Machine-learning estimates, not calculations

crystal & method & remark & work of separation [J/m²] \\
\hline
P4/nmm LaOBr(001) on Ibam SiSe2(010) & ML-estimated r2SCAN+rVV10 & - & 0.3 \\
Pt3Sn(111) on BeAl2O4(101) (olivine structure) & ML-estimated r2SCAN+rVV10 & this method failed a lab check: a work of adhesion's change between two substrates & 1.3 \\
F-43m TiCoSb(110) on P2/c Lu2WO6(001) & ML-estimated r2SCAN+rVV10 & - & 1.8 \\
R-3m PtTe(0001) on Fm-3m Ag(100) & ML-estimated r2SCAN+rVV10 & - & 1.2 \\
Fdd2 Y3Ge5(001) on Fdd2 Sr3P4(100) & ML-estimated r2SCAN+rVV10 & this method failed a lab check: work of separation & 1.7 \\
Fm-3m Cs2TeBr6(111) on P-3m1 CaZn2P2(0001) & ML-estimated r2SCAN+rVV10 & - & 0.4 \\
monoclinic HfZrO$_4$(001) [ferroelectric hafnia (100)]/trigonal MgI$_2$(0001) interface & ML-estimated r2SCAN+rVV10 & - & 0.3 \\
P21/c XeF3(10-1) on F-43m InP(111)B & ML-estimated r2SCAN+rVV10 & - & 2.2 \\
I4/mmm WSi2(110) on Immm Sr2PdO3(001) & ML-estimated r2SCAN+rVV10 & this method failed a lab check: work of separation & 1.2 \\
Fm-3m Al(100) on Immm Na2PtO2(011) & ML-estimated r2SCAN+rVV10 & this method failed a lab check: work of separation & 0.6 \\
orthorhombic Y$_3$TaO$_7$(010)/orthorhombic AlGaN$_2$(100) [wurtzite (11-20)] interface & ML-estimated r2SCAN+rVV10 & - & 1.6 \\
Sn(100) on Y2Si2O7(111) (thortveitite structure) & ML-estimated r2SCAN+rVV10 & this method failed a lab check: a work of adhesion's change between two substrates & 0.5 \\